Estimates only: a machine-learned model predicted what each named method would give, and no value below is a calculation or measurement. Some random noise has been added.

System: the Pt(111)/monoclinic tungsten trioxide-structured WO3(010) junction incorporating Ti at 0.40 monolayer coverage (remark: not checked against measurements); functional: ML-predicted r²SCAN; relaxed work of separation: 1.5 J/m^2.
The ML-predicted r2SCAN+rVV10 result for the relaxed film-substrate work of separation of delafossite-structured PdCoO2(01-12) covered first with 7.7e14 atoms/cm² of N and then with Pd(111) (remark: this method has passed no lab check, and failed one on pairs that react) is 0.6 J/m^2.
Based on ML-predicted HSE, the binding energy (positive if they attract) (between neutral defects) for a cobalt–tin defect pair (CoZr–SnZr) in monoclinic zirconia (P2_1/c) is estimated at about 0.36 eV.
What does ML-predicted HSE give for the binding energy (positive if they attract) (between neutral defects) of a defect pair of substitutional palladium and an interstitial vanadium atom in diamond-cubic germanium? 1.81 eV.
The ML-predicted HSE functional places the interstitial trapping energy (energy before capture minus energy after, neutral charge states throughout) for one Zn atom in an interstitial position added to the dopant-decorated vacancy Ga4V in diamond-cubic germanium at about 3.1 eV.
As for an interstitial Ta atom at an interface site in the Pt3In/Si(110) stack (remark: an idealized interface), the segregation energy (negative when the best interface site is more stable than a site inside the semiconductor) with ML-predicted r²SCAN comes out at about -3.0 eV.
Entry for Pd(001) bonded to rutile-structured SnO2(110) with 9.3e14 atoms/cm² of Ti in between (remark: not checked against measurements): ML-predicted r²SCAN work of adhesion (energy per area to part the interface into relaxed surfaces, leaving the impurity where the energy is lower) = 2.5 J/m^2.
The ML-predicted r²SCAN functional places the segregation energy for Ge substituting for Si at the Si(100) face beneath a layer of Pt3Ga (remark: an idealized interface) at -0.19 eV.
Question: For the W_i defect sitting between the Ru (hcp) film and the Si(111) surface (remark: an idealized interface), what is the segregation energy in ML-predicted r²SCAN? Answer: about -2.7 eV.
System: a pair made of In replacing Ti and La replacing Ti in rutile TiO₂; functional: ML-predicted HSE; pairing energy (energy released on pairing) for neutral defects: -0.28 eV.
Question: For interstitial Al at the interface between Ir and Si(110) (remark: an idealized interface), what is the solute segregation energy (energy with the dopant at its preferred interface site less that with it in the semiconductor) in ML-predicted r²SCAN? Answer: about -3.4 eV.
System: Rh(111) bonded to delafossite-structured PtCoO2(01-12) with F at 2.9 atoms per nm² in between (remark: not checked against measurements); functional: ML-predicted r²SCAN; interfacial work of separation (both surfaces relaxed, impurity retained by the one that binds it more strongly): 1.67 J/m^2.
Entry for a Te–Pt defect pair (Te_Si–Pt_i) in Si-I: ML-predicted HSE binding energy of the complex (energy released on pairing) for neutral pair from neutral constituents = 0.9 eV.
